Machine-learning estimates, not calculations

wurtzite GaN, Re-on-Ga substitution and a single Y atom replacing Ga on neighbouring sites; surrogate HSE06 (remark: shallow levels aren't counted); transition level below conduction band (0/-1) 0.17 eV
β-Ga2O3 in C2/m, Mn on the Ga sublattice as a nearest neighbour of Ti on the Ga sublattice; surrogate HSE06 (remark: shallow levels aren't counted); E_C − ε(0/-1) 0.16 eV
2H-AlN, first-neighbour pair formed by the Te-on-N substitution and substitutional Ti on the Al site; ML-predicted HSE06 (remark: shallow levels aren't counted); depth of the +2/+1 level below the CBM 2.83 eV
o-HfO2 in Pca21, W in place of one Hf atom paired with a H_i interstitial; estimated HSE06 (remark: shallow levels aren't counted); transition level below conduction band (+1/0) 2.26 eV
diamond cubic Si in Fd-3m, Se on Si's site next to interstitial Co; ML-predicted HSE06 (remark: shallow levels aren't counted); transition level below conduction band (+1/0) 0.12 eV
wurtzite BeO, Li on Be's site next to N on O's site; ML-predicted HSE06 (remark: shallow levels aren't counted); transition level below conduction band (+1/0) 8.13 eV
α-quartz SiO2 in P3221, Li atom at an interstitial site beside a Cd_Si substitution; ML-predicted HSE06 (remark: shallow levels aren't counted); +1/0 level below the conduction band minimum 7.02 eV
crystalline InGaZnO4, with Ga and Zn ordered in rows, Zr_Zn-Zn_i complex; ML-predicted HSE06 (remark: shallow levels aren't counted); +4/+2 thermodynamic level below the CBM 0.85 eV
rock-salt MgO, Al occupying one Mg site with interstitial Fe as its nearest neighbour; ML-estimated HSE06 (remark: shallow levels aren't counted); depth of the +1/0 level below the CBM 0.13 eV
sapphire (Al2O3), Sn on the Al sublattice with the Sr_Al substitutional defect as its nearest neighbour; ML-predicted HSE06 (remark: shallow levels aren't counted); CBM-referenced depth of ε(+2/+1) 7.63 eV
3C-SiC, Al_Si substitutional defect immediately neighbouring one In atom in place of a host C atom; estimated HSE06 (remark: shallow levels aren't counted); +1/0 transition level relative to the CBM (downward) 1.31 eV
wurtzite ZnO, C on O's site next to Ta on Zn's site; surrogate HSE06 (remark: shallow levels aren't counted); distance of the +2/+1 level below the conduction band 0.78 eV
zinc-blende SiGe in F-43m, V_Si vacancy next to an extra, interstitial beryllium atom, an ordered alloy; estimated HSE06 (remark: shallow levels aren't counted); transition level below conduction band (+1/0) 0.97 eV
rutile TiO2 in P42/mnm, one Cu atom in an interstitial position next to a single Mo atom replacing Ti; ML-estimated HSE06 (remark: shallow levels aren't counted); charge transition level (+4/+3) below the conduction band minimum 1.91 eV
rutile SnO2, C on the O site next to Sb in place of one Sn atom; ML-HSE06 (remark: shallow levels aren't counted); +7/+5 transition level relative to the CBM (downward) 2.33 eV
α-quartz GeO2 in P3121, one K atom in an interstitial position and one Mn atom in an interstitial position side by side; ML-predicted HSE06 (remark: shallow levels aren't counted); 0/-1 transition level relative to the CBM (downward) 0.04 eV